# Learned estimates of DFT results for real and hypothetical materials (not first-principles results)

ML-r2SCAN+U run on MgCrRuAuF13 in P21 (remark: without LO-TO splitting) finished: maximum zone-center phonon frequency (no LO-TO splitting) = 689 cm⁻¹
an ML model of the study of adsorption in HSE06+D4 (starting from r2SCAN+rVV10's structures) run on NaUCl₆ in R-3, (11-20) slab finished: HSE06-D4 adsorption energy of CO = -0.23 eV